Estimates, from a fitted model

For each compound: ML-estimated enthalpy of formation [eV per atom]; ML-estimated polycrystalline bulk modulus [gigapascals]
EuBr2 (europium dibromide): -2.38 29
potassium zirconium fluoride (KZr2F9): -3.89 30
GaTeBr7: -0.67 10
SrY2S4: -2.44 68
titanium cobalt oxide (TiCo2O): -1.21 220
YC: -0.56 110
erbium vanadium sulfide (ErVS4): -1.41 60
cubic copper gold selenide (Cu3AuSe2) [I4132, no. 214]: -0.17 77
intermetallic LiBi2: -0.26 38
CuCr0.8V0.2O4: -1.44 70
Sn3S4: -0.51 29
Bi2OF4: -2.20 56
tetragonal intermetallic CaGa4 [I4/mmm, no. 139]: -0.36 59
palladium arsenide (Pd4As13): -0.23 100
Li3SO3N: -1.76 44
Rb3SnCl7: -1.81 12
Cs4HgCl6: -1.89 13
TaBr4 (tantalum tetrabromide): -1.04 16
rubidium europium chloride (Rb3EuCl6): -2.35 16
Al5Rh: -0.47 110
potassium erbium chloride (K2ErCl5): -2.47 18
K3NbO4: -2.43 37
CuO4Se: -0.82 54
holmium erbium chromium sulfide (Ho2Er6Cr2S15): -2.01 90
Pt8Ru3S12Se2: -0.45 90
Ca0.4H0.6C2: -0.04 48
Br2O5: 0.03 17
FeGdO15Se4Sn2: -1.58 56
LiIn5Te8 [P-42m]: -0.49 25
iron lanthanum sulfide (FeLaS3): -1.56 75
tin sulfide (SnS13): -0.08 11
BO3P: -2.28 22